At the ML-r²SCAN level, La3Al6Co3Rh5 (Immm, #71) shows an interband ε2 (5 eV) of 7.01.
According to ML-r²SCAN, Ce3MnAlGaGe (P6/mmm, #191) has a size of the spin polarisation at Fermi level of 4.7 %.
At the ML-r²SCAN+rVV10 level, Ca(IO3)2 (P21) shows a gap slope with pressure of -88 meV/GPa.
According to ML-r²SCAN+rVV10, Y6Si2InSe3 (R-3m) has a Debye temperature of 314 K.